# Properties predicted by machine learning for real and hypothetical materials (not simulated directly)

Q: What does ML-r2SCAN+rVV10 give for cubic PbTiO₃(110) on top of cubic PbTiO₃(100)?
A: The interfacial dipole is -0.36 eV.

Q: What does ML-r2SCAN+rVV10 give for AgScSe₂(0001) on top of ScAlN₂(010) [wurtzite (10-10)]?
A: The interfacial dipole is 0.68 eV.

Task: estimate the ML-r2SCAN+rVV10 result for P4/nmm LaOF(100) on I41/a SrZnF4(001).
Answer: interfacial dipole -1.36 eV

Q: What does ML-r2SCAN+rVV10 give for Ta₂C(0001) on top of LiBr(100)?
A: The interfacial dipole is 2.15 eV.

Q: What does ML-r2SCAN+rVV10 give for P6/mmm YSi2(10-11) on P-3m1 CaCd2P2(0001)?
A: The interfacial dipole is 0.22 eV.

Q: What does ML-r2SCAN+rVV10 give for Ca(111) on top of GdInO₃(112̄0)?
A: The interfacial dipole is -0.11 eV.

Q: What does ML-r2SCAN+rVV10 give for LaP(100) on top of MgO(100)?
A: The interfacial dipole is 0.61 eV.

Task: estimate the ML-r2SCAN+rVV10 result for rhombohedral GeTe(112̄0) on top of monoclinic Al₂O₃(100).
Answer: interfacial dipole -0.03 eV

Task: estimate the ML-r2SCAN+rVV10 result for I-42d AgInS2(101) on P-3m1 MgBr2(0001).
Answer: interfacial dipole 0.26 eV

Task: estimate the ML-r2SCAN+rVV10 result for SrCaSi(001) on top of Cs₂PtC₂(101̄0).
Answer: interfacial dipole 1.67 eV

Q: What does ML-r2SCAN+rVV10 give for YOF(0001) on top of Bi₂GeTe₄(0001)?
A: The interfacial dipole is 0.04 eV.

Task: estimate the ML-r2SCAN+rVV10 result for Gd₂O₃(110) on top of SrCN₂(011̄2), coincidence cell 2.
Answer: interfacial dipole -0.34 eV

Q: What does ML-r2SCAN+rVV10 give for I4/mmm Cs2HgO2(110) on Ibam Na3AgO2(001)?
A: The interfacial dipole is 0.15 eV.

Q: What does ML-r2SCAN+rVV10 give for Immm Nb3B4(001) on I-42d ZnSnAs2(110)?
A: The interfacial dipole is -0.57 eV.

Q: What does ML-r2SCAN+rVV10 give for NaF(100) on top of BeO(101̄0)?
A: The interfacial dipole is -2.15 eV.

Q: What does ML-r2SCAN+rVV10 give for YGe(001) on top of tetragonal BaTiO₃(110)?
A: The interfacial dipole is -0.40 eV.

Q: What does ML-r2SCAN+rVV10 give for LaLuO₃(001) on top of AlInN₂(100) [wurtzite (11-20)], coincidence cell 2?
A: The interfacial dipole is -1.43 eV.

Q: What does ML-r2SCAN+rVV10 give for ZrPtGe(100) on top of PbCl₂(001), coincidence cell 3?
A: The interfacial dipole is -0.29 eV.

Task: estimate the ML-r2SCAN+rVV10 result for BP(110) on top of SiB₃(110), coincidence cell 2.
Answer: interfacial dipole 1.04 eV

Q: What does ML-r2SCAN+rVV10 give for Cs₂PtCl₆(110) on top of Mg₂Si(111)?
A: The interfacial dipole is 2.17 eV.

Q: What does ML-r2SCAN+rVV10 give for ScAlO₃(100) on top of BaO(100), coincidence cell 2?
A: The interfacial dipole is 2.05 eV.

Task: estimate the ML-r2SCAN+rVV10 result for hexagonal MoTe₂(0001) on top of LiAlGe(110).
Answer: interfacial dipole 0.32 eV

Q: What does ML-r2SCAN+rVV10 give for P63/mmc Ti3AlC2(0001) on R-3c InF3(0001)?
A: The interfacial dipole is -0.54 eV.

Q: What does ML-r2SCAN+rVV10 give for MoP₂(111) on top of BaO₂(110)?
A: The interfacial dipole is 2.39 eV.